Estimated by a model fitted to DFT

| Crystal | Method | Remark | Ideal work of separation (W_sep) [J m⁻²] |
|---|---|---|---|
| Pa-3 PdSb2(111) on C2/m CuNbO3(021) | ML-predicted r2SCAN+rVV10 | this method failed a lab check: work of separation | 1 |